Read every value below as a machine-learned estimate of what the stated method would give, not as a calculation or measurement. Some random noise has been added.

The predicted pair dissociation energy (energy needed to split the neutral pair into isolated neutral defects) for the nearest-neighbour configuration of the W interstitial and the O interstitial in SiGe, using ML-estimated HSE06, is about -0.2 eV.
Question: For C on the Si sublattice and an interstitial Zr atom on neighbouring sites in silicon, what is the neutral-pair binding energy (positive when the pair is more stable than its separate neutral parts) in ML-estimated HSE06? Answer: -0.11 eV.
Density functional theory with ML-estimated HSE06 puts the neutral-pair binding energy for a complex of the In_Ge substitutional defect and one Mo atom in place of a host Ge atom at nearest-neighbour separation in germanium at -0.2 eV.
In ML-estimated r2SCAN+rVV10, the relaxed adhesion energy (work per area to split the interface, minimized over which surface keeps the impurity) associated with W(110) in contact with B-ended ScB2(11-21) (aluminium diboride structure) across an interface containing F at 9.5 atoms per nm² (remark: this method has passed no lab check, and failed one on pairs that react) is 0.8 J/m2.
According to ML-estimated HSE06, the total neutral-cluster binding energy for a vacancy with two Al on neighbouring lattice sites in germanium equals 0.69 eV.
As for germanium containing substitutional Al and P substituting for Ge as nearest neighbours (remark: all defects neutral), the defect-pair binding energy with ML-estimated HSE06 comes out at 1.4 eV.
Going by ML-estimated HSE06, the binding energy for one Li atom in place of a host Al atom paired with the O monovacancy at nearest-neighbour distance in rhombohedral LaAlO3 (remark: all defects neutral) should be 6.21 eV.
Checked the ML-estimated r2SCAN+rVV10 film-substrate work of separation (including relaxation, with the impurity remaining on the surface where it is more stable) for W(110) bonded to N-ended ε-TaN-type TaN(11-21) with a sheet density of 5.0e14 Si atoms per cm² in between (remark: this method has passed no lab check, and failed one on pairs that react) and got 3.56 J/m².
ML-estimated HSE06 puts the association energy (energy released on pairing, with all species neutral) for vanadium substituting for Te with a single Na adatom as its nearest neighbour in monolayer MoTe2 at 1.45 eV.
